Estimates, from a fitted model

Table. ML-estimated band gap [eV].
Cs2NaAsS4 is 2.91
Rb2Hg3O4 is 2.57
AgZn2Ga0.93Al0.07S4 is 2.85
Li2CaSnSe4 is 2.15
Sc0.4Tm0.6VO4 is 3.52
CaHK3O8Ta2 is 4.75
LiHgPS4 is 2.94
V4Ni3WO16 is 2.02
K3Cu2B9 is 1.56
Rb(SiSe2)2 is 2.62
Sr15B8N25 is 3.01
Ba0.98Sr0.02Fe1.79Se3 is 0.21
K0.07Cs1.93AgBiI6 is 1.80
CaGe2P2 is 1.01
Al0.68In0.32P is 2.37
Ca1.9Ba0.1NF is 2.92